Neural-network predictions (not calculations):

Calculations on the (110) facet of cubic Hf<sub>3</sub>NbFeB (hafnium niobium iron boride) [P2<sub>1</sub>3] with ML-DFT (PBEsol) yield an E<sub>vac</sub> − E<sub>F</sub> of 3.69 eV.

Calculations on Ca3GaNi3Rh2 [Pm] with ML-r2SCAN meta-GGA yield an estimated energy band gap of 0.00 eV.

Calculations on C migration by the interstitial mechanism in NbV3C2 [Imma] (path: the easiest) with ML-r2SCAN on a learned potential's paths yield an E<sub>m</sub> of 1.55 eV.

With ML-r2SCAN with HSE06 band edges, we obtain for hydrogen at an interstitial site (H<sub>i</sub>) in orthorhombic MgAgP (magnesium silver phosphide) [Pnma] (in the growth that favours it most) (remark: further charges may be stable) a defect formation enthalpy with the Fermi energy at midgap of 1.69 eV.

Calculations on orthorhombic AcMgAu<sub>2</sub> intermetallic [Pnma] with ML-DFT (PBEsol) yield a shear modulus μ of 22.8 GPa.

With ML-r2SCAN with HSE06's shift, we obtain for amorphous As<sub>36</sub>In<sub>8</sub>Se<sub>56</sub> (remark: a learned potential made the glass; this method failed a lab check) an estimated optical band gap (Tauc) of 1.47 eV.

With an ML model of a dielectric-dependent hybrid + SOC, we obtain for the BiGaO<sub>3</sub>/LaGaO<sub>3</sub> heterojunction, pseudomorphic on BaHf<sub>0.25</sub>Ti<sub>0.75</sub>O<sub>3</sub>(001) (remark: this method failed a lab check) a valence-band edge of the first layer above that of the second layer of 0.88 eV.

Calculations on Fe4Ag3Au [Pmm2] with ML-r2SCAN meta-GGA yield an estimated energy band gap of 0.00 eV.

Calculations on the PbHf<sub>x</sub>Ge<sub>1−x</sub>O<sub>3</sub> (x = 0.5)/LaGa<sub>x</sub>Sc<sub>1−x</sub>O<sub>3</sub> (x = 0.5) heterojunction, pseudomorphic on Ba<sub>0.5</sub>Pb<sub>0.5</sub>TiO<sub>3</sub>(001) with an ML model of a dielectric-dependent hybrid + SOC (remark: this method failed a lab check) yield a valence-band edge of the first layer above that of the second layer of 0.76 eV.

With an ML model of a dielectric-dependent hybrid + SOC, we obtain for the K<sub>0.5</sub>Na<sub>0.5</sub>Ta<sub>0.5</sub>Sb<sub>0.5</sub>O<sub>3</sub>/SrHf<sub>x</sub>Sn<sub>1−x</sub>O<sub>3</sub> (x = 0.5) heterojunction, pseudomorphic on Sr<sub>0.5</sub>Pb<sub>0.5</sub>Zr<sub>0.5</sub>Sn<sub>0.5</sub>O<sub>3</sub>(001) (remark: this method failed a lab check) a valence-band edge of the first layer above that of the second layer of 0.25 eV.

With ML-r2SCAN+U, we obtain for triclinic Sr<sub>3</sub>CaNi<sub>2</sub>W<sub>2</sub>O<sub>12</sub> [P1] a shear modulus μ of 71 GPa.

Calculations on ZrO<sub>2</sub>(101) (tetragonal zirconia type) covered by Cu<sub>3</sub>Au(111) with ML-r2SCAN+rVV10 with HSE06 band edges yield a Schottky barrier height for electrons of 1.75 eV.

With ML-r2SCAN with hybrid band edges, we obtain for the interface between a-Be<sub>0.8</sub>Si<sub>0.2</sub>O<sub>1.2</sub> and 4H-SiC (remark: a learned potential made the glass; this method failed a lab check) a conduction-band edge of the insulator above that of the semiconductor of 2.21 eV.

Calculations on cubic Hf<sub>8</sub>CoPd<sub>9</sub>F<sub>8</sub> (hafnium cobalt palladium fluoride) [F-43m] with ML-r2SCAN meta-GGA yield a K<sub>0</sub> of 144 GPa.

Calculations on monoclinic Tm<sub>2</sub>SeS<sub>2</sub> [C2/c] with ML-r2SCAN meta-GGA yield an electronic part of the relative permittivity (ε<sub>el</sub>) of 6.07.

Calculations on an In$_2$NiO$_6$Pb(102) slab [Pm] with ML-r2SCAN+rVV10 yield a surface energy γ of 1.25 J/m2.